# Predictions of a model fitted to DFT for real and hypothetical materials (not calculations)

We ran ML-DFT (r2SCAN) on a (001) slab of monoclinic CaLaPtGe2 (No. 12) and found that its surface energy is 0.86 J/m^2.